Surrogate-model predictions

compound	space group	case	functional	remark	result
β-gallium oxide	-	Zr on the Ga site neighboring Zr on the Ga site	estimated DFT-HSE06	-	association energy (neutral defects, positive = bound) -0.31 eV
monoclinic HZO (HfZrO4)	#7	Hf antisite on the Zr site neighboring Sr on the Hf site, ordered arrangement of the alloy atoms	ML-estimated DFT-HSE06	-	association energy ((Hf_Zr-Sr_Hf)^{+} formed from Hf_Zr^{0} + Sr_Hf^{+}, positive = bound) 0.12 eV
zincite (zinc oxide)	-	Cd on the Zn site neighboring Sn on the Zn site	surrogate DFT-HSE06	-	association energy ((Cd_Zn-Sn_Zn)^{2+} formed from Cd_Zn^{0} + Sn_Zn^{2+}, positive = bound) 0.12 eV
monoclinic hafnium oxide	#14	As on the O site neighboring Lu on the Hf site	estimated DFT-HSE06	-	association energy ((As_O-Lu_Hf)^{4+} formed from As_O^{5+} + Lu_Hf^{-}, positive = bound) 1.51 eV
bixbyite indium oxide	#206	Re on the In site neighboring the Cu interstitial	estimated DFT-HSE06	shallow levels aren't counted	(5+/4+) level relative to the valence band maximum 0.91 eV
4H-silicon carbide	-	Mg on the Si site neighboring Sn on the C site	ML-predicted DFT-HSE06	shallow levels aren't counted	(3+/2+) level relative to the valence band maximum 0.01 eV
diamond cubic Si	Fd-3m	interstitial F next to interstitial Fe	ML-DFT-HSE06	shallow levels aren't counted	(+/0) level relative to the valence band maximum 0.33 eV
diamond-cubic germanium	-	interstitial O diffusion, charge state -2	ML-estimated DFT-HSE06	-	migration barrier 1.43 eV
monoclinic zirconia	#14	S on the O site neighboring Si on the Zr site	surrogate DFT-HSE06	-	association energy ((S_O-Si_Zr)^{6+} formed from S_O^{6+} + Si_Zr^{0}, positive = bound) 2.3 eV
quartz (silica)	#154	B on the Si site neighboring the Be interstitial	estimated DFT-HSE06	shallow levels aren't counted	(+/-) level's depth below the conduction band minimum 1.31 eV
LaAlO3	R-3c	Co migration by the interstitial mechanism, rhombohedral, charge +1	ML-DFT-r2SCAN	-	migration barrier 2.2 eV
tetragonal hafnium silicate (HfSiO4)	#141	F on the O site neighboring In on the Si site	ML-predicted DFT-HSE06	-	association energy ((F_O-In_Si)^{+} formed from F_O^{+} + In_Si^{0}, positive = bound) 0.84 eV
tungstenite (tungsten disulfide)	#194	B on the W site neighboring N on the S site	ML-predicted DFT-HSE06	shallow levels aren't counted	(-/2-) level's depth below the conduction band minimum 0.78 eV
ZnSe	F-43m	Cu migration by the vacancy mechanism, zinc-blende, on Zn's site, paired with a vacancy of Zn, charge -2	estimated DFT-r2SCAN	-	migration barrier 1.31 eV
SnO	P4/nmm	Mn migration by the interstitial mechanism, tetragonal, charge 0	ML-predicted DFT-r2SCAN	-	migration barrier 0.67 eV
2H-aluminum nitride	-	La on the Al site neighboring O on the N site	ML-estimated DFT-HSE06	-	association energy (neutral defects, positive = bound) 1.12 eV